{"compound": "rhombohedral LaAlO3(10-14)/pyrochlore Gd2Sn2O7(110) interface", "method": "ML-r²SCAN+rVV10 with HSE06 band edges", "remark": "4f levels left out", "VBM of LaAlO3 relative to Gd2Sn2O7 [eV]": 0.26}
{"compound": "palmierite-type Sr3V2O8(01-12)/cubic BaS(100) interface, coincidence cell 2", "method": "ML-r²SCAN+rVV10 with HSE06 band edges", "VBM of Sr3V2O8 relative to BaS [eV]": -2.38}
{"compound": "cubic ErNiSb(110)/cubic Ge(110) interface, coincidence cell 3", "method": "ML-r²SCAN+rVV10 with HSE06 band edges", "remark": "4f levels left out", "VBM of ErNiSb relative to Ge [eV]": -0.20}
{"compound": "tetragonal CuInS2(110)/hexagonal MoTe2(0001) interface", "method": "ML-r²SCAN+rVV10 with HSE06 band edges", "VBM of CuInS2 relative to MoTe2 [eV]": -0.34}
{"compound": "cubic Hg3S2Cl2(100)/rhombohedral MgAl2Se4(0001) interface", "method": "ML-r²SCAN+rVV10 with HSE06 band edges", "VBM of Hg3S2Cl2 relative to MgAl2Se4 [eV]": -1.58}
{"compound": "fluorite CaF2(110)/cubic SrTiO3(100) interface, coincidence cell 2", "method": "ML-r²SCAN+rVV10 with HSE06 band edges", "VBM of CaF2 relative to SrTiO3 [eV]": -2.93}
{"compound": "cubic MgS(100)/rhombohedral AgInO2(01-12) interface", "method": "ML-r²SCAN+rVV10 with HSE06 band edges", "VBM of MgS relative to AgInO2 [eV]": 0.22}
{"compound": "scheelite-type SrZnF4(101)/tetragonal PbTiO3(100) interface", "method": "ML-r²SCAN+rVV10 with HSE06 band edges", "VBM of SrZnF4 relative to PbTiO3 [eV]": -3.22}
{"compound": "cubic KMnF3(110)/trigonal Pr2O3(0001) interface", "method": "ML-r²SCAN+rVV10 with HSE06 band edges", "remark": "4f levels left out", "VBM of KMnF3 relative to Pr2O3 [eV]": 0.11}
{"compound": "P-3m1 Ag2BaS2(0001) on P3221 SiO2(01-11)", "method": "ML-r²SCAN+rVV10 with HSE06 band edges", "VBM of Ag2BaS2 relative to SiO2 [eV]": 3.20}
{"compound": "rocksaline MgMoN2(10-12)/rhombohedral AlF3(10-14) interface", "method": "ML-r²SCAN+rVV10 with HSE06 band edges", "VBM of MgMoN2 relative to AlF3 [eV]": 6.74}
{"compound": "cubic NaCl(100)/rhombohedral Al2O3(11-23) interface", "method": "ML-r²SCAN+rVV10 with HSE06 band edges", "VBM of NaCl relative to Al2O3 [eV]": -0.39}
{"compound": "rhombohedral CrCl3(0001)/rhombohedral RbYS2(11-20) interface", "method": "ML-r²SCAN+rVV10 with HSE06 band edges", "VBM of CrCl3 relative to RbYS2 [eV]": -2.69}
{"compound": "monoclinic Y2SiO5(20-1)/rhombohedral Al2O3(01-12) interface", "method": "ML-r²SCAN+rVV10 with HSE06 band edges", "VBM of Y2SiO5 relative to Al2O3 [eV]": 0.08}
{"compound": "orthorhombic PtO2(010)/orthorhombic InGaN2(100) [wurtzite (11-20)] interface", "method": "ML-r²SCAN+rVV10 with HSE06 band edges", "VBM of PtO2 relative to InGaN2 [eV]": 0.02}
{"compound": "trigonal La2O2S(0001)/cubic SrF2(111) interface", "method": "ML-r²SCAN+rVV10 with HSE06 band edges", "VBM of La2O2S relative to SrF2 [eV]": 3.83}